These calculated values have been blurred a little, so none is exact

{"compound": "beta-Ga2O3", "space_group": "C2/m", "system": "Ca replacing a Ga atom paired with substitutional F on the O sublattice", "method": "approximate HSE06", "binding energy for all-neutral constituents [eV]": 4.27}
{"compound": "Cu", "space_group": "Fm-3m", "system": "O interstitial, fcc", "method": "approximate r2SCAN", "migration barrier (in all three dimensions) [eV]": 0.98}
{"compound": "m-HfO2", "system": "Al on Hf's site", "method": "approximate HSE06", "remark": "the host may rearrange around Al_Hf(+1)", "(+1/0) level measured from the valence band maximum [eV]": 0.7}
{"compound": "bixbyite In2O3", "space_group": "Ia-3", "system": "substitutional Zr on the In sublattice beside Mg on the In site", "method": "approximate HSE06", "thermodynamic +1/0 level above the valence band [eV]": 0.8}
{"compound": "rhombohedral LaAlO3", "system": "V_Al vacancy", "method": "approximate HSE06", "remark": "the host may rearrange around v_Al(+1)", "ε(+1/0) referenced to the valence band edge [eV]": 0.59}
{"compound": "4H-SiC", "system": "N on the C site paired with a C vacancy, q = +2, unpaired electrons: 1", "method": "approximate r2SCAN", "migration enthalpy (within the (0 0 1) plane) [eV]": 4.49}
{"compound": "InGaZnO4", "space_group": "P2/m", "system": "interstitial Co diffusion, ordered crystalline, charge +2, unpaired electrons: 3", "method": "approximate r2SCAN", "long-range migration barrier (along [0 1 0]) [eV]": 0.09}
{"compound": "cubic Y2O3", "system": "N_O substitutional defect immediately neighbouring substitutional Hf on the Y site", "method": "approximate HSE06", "remark": "at or just beyond a band edge in HSE06", "location of ε(-1/-2) above the valence band edge [eV]": 5.78}